Estimates, from a fitted model

# ML-estimated work function [eV]; ML-estimated bulk modulus [GPa]
Sr0.82La0.18B6 = 2.7, 162
TlAgS2 = 5.1, 45.5
Cs3Rb2Sb2SeCl15 = 5.2, 11.6
W0.95Mo0.05 = 4.7, 315
In2STe2 = 5.0, 26.5
orthorhombic SnTe2 (Pmn2_1, No. 31) = 5.1, 28.8
monoclinic SnH6NCl3O (Pc, No. 7) = 4.9, 14.2
NaSr4Al3N6 = 3.0, 97
TlNd0.5In0.5Te2 = 4.8, 24.2
Br2S = 5.0, 9.5
Sr0.9Ca0.1 = 2.6, 12.7
Cs2SI6 = 4.8, 12.3
Pm-3m Pr0.1Ca0.9B6 = 2.9, 163
Nd0.2Sr0.8O6 = 5.2, 28.6
Mn1.42In1.58O4 = 4.7, 167
Ga2Ag2Eu2S3Cl8 = 5.5, 29.1
Sm0.97Tb0.03 = 2.8, 37.3
BaRb2S2 = 2.7, 24.1
Tl2BiTe2Cl7 = 5.3, 18.1
BaSi7N10 = 4.9, 173
cubic TaB6 (Pm-3m, No. 221) = 5.0, 220
Zn3YP3 = 4.4, 74
Te1.8Ir0.91Se0.2 = 5.2, 104
RuSi2 = 5.0, 199
La0.95Ho0.05Si6.09 = 4.1, 91
Ir0.98Os0.02 = 5.6, 354
BaCaTeF = 3.1, 42.3
orthorhombic MgF (Pnma, No. 62) = 3.7, 65
La0.64Ca0.36B6 = 2.7, 174
W3Mo10 = 4.5, 278
tetragonal CsBaSF (P4/nmm, No. 129) = 3.0, 31.7
AgPr3BaO6 = 3.8, 105